Surrogate-model predictions

We ran ML-r2SCAN+rVV10 on the bcc Ta (100)/cubic Fe4N (110) interface and found that its work per unit area to separate the interface into two free surfaces is 4.1 J/m².

When the tetragonal TiAl3 (112)/L12 HfIr3 (100) interface is calculated with ML-r2SCAN+rVV10, the work per unit area to separate the interface into two free surfaces is 5.5 J/m².

When a film of K (110) on TeO2 (101) is calculated with ML-r2SCAN+rVV10 (remark: this method failed a lab check: a work of adhesion's change between two substrates), the reversible work per unit area to separate the interface into two free surfaces is 1.1 J/m².

We ran ML-r2SCAN+rVV10 on a film of Cu (001) on NaTaO3 (120) (remark: this method failed a lab check: a work of adhesion's change between two substrates) and found that its reversible work per unit area to separate the interface into two free surfaces is 0.6 J/m².